# A fitted model's guesses for known or invented materials (not calculations)

Q: What does ML-r2SCAN with hybrid band edges give for 4H-SiC with an amorphous Ga0.7Al0.3O1.5 overlayer (remark: a learned potential made the glass; this method failed a lab check)?
A: The conduction band offset ΔEc (positive if lower in 4H-SiC) is -0.61 eV.